Estimates from a network trained on simulations for known or invented materials (not simulated directly).

1. monoclinic Sr₂InNbO₆ (P2₁/c), point defect N_{O}, growth conditions most conducive to defect formation: ML-r²SCAN with HSE06 band edges (remark: further charges may be stable) midgap formation energy 2.20 eV
2. monoclinic AgInSeS (Cc), point defect Bi_{Se}, growth conditions most conducive to defect formation: ML-r²SCAN+rVV10 with HSE06 band edges (remark: further charges may be stable) midgap formation energy 1.92 eV
3. triclinic Sr₆MnHgS₈ (P1̄), point defect Va_{S}, growth conditions most conducive to defect formation: ML-r²SCAN with HSE06 band edges (remark: further charges may be stable) midgap formation energy 1.93 eV
4. orthorhombic CZTS (Pmn2₁), point defect Ag_{Zn}, growth conditions most conducive to defect formation: ML-r²SCAN with HSE06 band edges (remark: further charges may be stable) midgap formation energy 0.34 eV